Learned estimates of DFT results for possibly hypothetical materials.

compound & space group & method & interband ε2 (1.5 eV) \\
\hline
Al16Co2Cu5B2Rh3 & Pm & ML-r2SCAN meta-GGA & 23 \\
orthorhombic Mn$_3$Rh$_4$Al & No. 47 & ML-r2SCAN meta-GGA & 28 \\
orthorhombic BaNi$_2$P$_4$ & - & ML-r2SCAN meta-GGA & 13 \\
orthorhombic Zr$_2$N & No. 62 & ML-r2SCAN meta-GGA & 19 \\
tetragonal La$_2$OPdC & No. 123 & ML-r2SCAN meta-GGA & 9 \\
orthorhombic Cu$_{21}$Sn$_2$Sb$_6$Rh$_3$ & No. 44 & ML-r2SCAN meta-GGA & 25 \\
Co2OsGe4 & I41/a & ML-r2SCAN meta-GGA & 20 \\
tetragonal BaCa$_3$Mg$_4$ & No. 123 & ML-r2SCAN meta-GGA & 10 \\
Hf2Mg3Mn2Zn13 & P-3m1 & ML-r2SCAN meta-GGA & 36 \\
cubic AgBi$_2$O$_4$ & No. 227 & ML-r2SCAN meta-GGA & 1.4 \\
trigonal La$_6$Th$_3$Ni$_2$H$_6$Ru$_3$Rh$_2$ & No. 156 & ML-r2SCAN meta-GGA & 26 \\
Ca2Ir2Cu & Immm & ML-r2SCAN meta-GGA & 14 \\
monoclinic Sc$_6$GeC$_2$Se$_3$ & No. 12 & ML-r2SCAN meta-GGA & 11 \\
monoclinic Li$_3$Ni$_7$Si$_4$ & No. 12 & ML-r2SCAN meta-GGA & 23 \\
orthorhombic Ba$_3$Cu$_9$PdPt$_3$ & No. 51 & ML-r2SCAN meta-GGA & 21 \\
tetragonal TiCo$_3$Pt$_2$Al$_2$ & No. 115 & ML-r2SCAN meta-GGA & 22 \\
rhombohedral Y$_8$Si$_3$AsTe$_3$ & No. 166 & ML-r2SCAN+rVV10 & 12 \\
hexagonal YAgMo & No. 189 & ML-r2SCAN meta-GGA & 29 \\
monoclinic Er$_5$GeS$_5$ & No. 12 & ML-r2SCAN meta-GGA & 3.3 \\
CaYTa4Ga4 & P-3 & ML-r2SCAN meta-GGA & 22 \\
monoclinic MnCoIrSi & No. 5 & ML-r2SCAN meta-GGA & 20 \\
hexagonal Bi$_3$ONi$_3$ & No. 176 & ML-r2SCAN+rVV10 & 22 \\
Pr2Ir3Si5 & Ibam & ML-r2SCAN meta-GGA & 17 \\
Y2NiSc7 & R3m & ML-r2SCAN meta-GGA & 21 \\
CaLaY2Ni & P4/mmm & ML-r2SCAN meta-GGA & 20 \\
hexagonal La$_{10}$Al$_{13}$InBi$_6$ & No. 187 & ML-r2SCAN meta-GGA & 27 \\
Y3ZrIn3As13 & P4/mmm & ML-r2SCAN meta-GGA & 22 \\
orthorhombic Ca$_3$IrPd$_3$ & No. 63 & ML-r2SCAN meta-GGA & 20 \\
monoclinic Hf$_5$TiC$_5$ & No. 12 & ML-r2SCAN meta-GGA & 17 \\
tetragonal Ce$_2$Cu$_3$InGe$_4$ & No. 115 & ML-r2SCAN meta-GGA & 26 \\
SrRhBaSn & P4/nmm & ML-r2SCAN meta-GGA & 13 \\
tetragonal TmCoRu$_2$C & No. 123 & ML-r2SCAN meta-GGA & 20 \\